Machine-learning estimates, not calculations

compound & functional & work of separation [J/m²] \\
\hline
Al(100) (Fm-3m)/SrTl(110) (Pm-3m) stack & ML-r2SCAN+rVV10 & 1.53 \\